A machine-learned model estimated all of the following values to approximate the stated functional; they are not calculations or measurements. Some random noise has been added.

Estimated r2SCAN meta-GGA predicts the minimum segregation energy (interface minus semiconductor interior, at the most favourable site) for the Zn_Ge substitutional defect at the interface of Ge (111) with an overlayer of Cr3Ge (remark: an idealized interface) to be about -0.82 eV.
For a system consisting of the Co–Sr complex (Co(Hf)–Sr(Hf)) in monoclinic HfO2, the estimated HSE06 hybrid DFT pair binding energy (energy cost of separating the pair) for neutral pair from neutral constituents is 0.3 eV.
If estimated r2SCAN meta-GGA is used for Ag (001) on ZnO (10-10) (wurtzite structure) with an amount of hydrogen equivalent to 0.33 ML where the two meet (remark: not checked against measurements), the resulting relaxed work of separation (impurity left on the energetically preferred surface) is 0.7 J m-2.
The table lists the estimated r2SCAN meta-GGA segregation energy for Ga (α-gallium) on Si (110) with bismuth on the Si sublattice at the interface (remark: an idealized interface) as about -1.33 eV.
Based on estimated HSE06 hybrid DFT, the complex binding energy (> 0 is attractive) for neutral pair from neutral constituents for the cobalt-vacancy pair (Co_i–Vac_O) in m-HfO2 is estimated at 1.25 eV.
[estimated HSE06 hybrid DFT] The binding energy (positive if they attract) (between neutral defects) for F on Si's site next to S on Si's site in diamond cubic Si (Fd-3m) is about 2.7 eV.
Question: For Sn (100) on MoB2 (10-14) (rhombohedral MoB2 structure) with 3.2 hydrogen atoms per square nanometre where the two meet (remark: this method has passed no lab check, and failed one on pairs that react), what is the relaxed separation work (lower of the values for leaving the impurity on the film or on the substrate) in estimated r²SCAN+rVV10? Answer: 1.71 J m-2.
